Estimates, from a fitted model

Right, the ML-estimated band gap of Cd0.2In2.4Ag0.384Cu0.016Te4 is 0.76 eV.
Does anyone have the ML-estimated energy gap of Hg3 Lu1 S6 Sc1 handy?
It's 2.11 eV.
Slide 4: KBiP1.99As0.01S6 at a glance
ML-estimated bandgap: 2.62 eV
CsLi2Sb has an ML-estimated band gap that is 0.98 eV.